Estimates from a network trained on simulations for possibly hypothetical materials (not first-principles results).

crystal  space group  case  theory  remark  result
CdGeN2 (cadmium germanium nitride)  I-42d, tetragonal  Sb_Ge  ML-HSE06  further charges may be stable  E(+/0) - E_VBM 2.0 eV
interface of β-AlIn0.5Ga0.5O3 with β-AlIn0.25Ga0.75O3 grown on β-Al1.25Ga0.75O3(−201)  -  -  an ML model of a dielectric-dependent hybrid + SOC  this method failed a lab check  conduction band discontinuity ΔEc (positive if higher in β-AlIn0.25Ga0.75O3) 0.4 eV
CaS (100) [Fm-3m] with a ZrSiO4 (100) [I41/amd] overlayer  -  -  ML-r2SCAN+rVV10 with HSE06 band edges  -  valence band discontinuity ΔEv (positive if higher in ZrSiO4) -2.9 eV
K2NO2P  Cmcm, orthorhombic  -  ML-r²SCAN  -  electron effective mass 0.5 m₀
Rh (111) [Fm-3m] deposited on NaInSe2 (10-11) [R-3m]  -  -  ML-r2SCAN+rVV10 with HSE06 band edges  this method failed a lab check  n-type Schottky barrier 0.2 eV
bilayer of CuS2Cl  -  -  ML-r2SCAN+rVV10  this method failed a lab check  work of adhesion (Wad) 0.27 J/m²
Ga39S29Ta19Te13 glass  -  -  ML-r2SCAN with HSE06's shift  a learned potential made the glass; this method failed a lab check  estimated optical band gap Eg from the Tauc plot 1.5 eV
SrAl2O4 (strontium aluminate)  Cccm, orthorhombic  -  ML-r²SCAN  -  high-frequency dielectric constant ε∞ 2.8
HfTi4As4  I4/m  (210) surface  ML-r²SCAN  -  E_vac − EF 4.0 eV
Rb2HfMgZrS6  P-1  -  ML-HSE06  -  estimated energy band gap 2.5 eV
Bi2In4S9  P-3c1, trigonal  Pb_Bi, under the most favorable growth conditions for the defect  ML-r2SCAN with HSE06 band edges  further charges may be stable  E_form (EF at midgap) 0.2 eV
Lu2S2Te  I4/mmm, tetragonal  (102) surface  ML-r²SCAN  -  E_surf 0.5 J/m²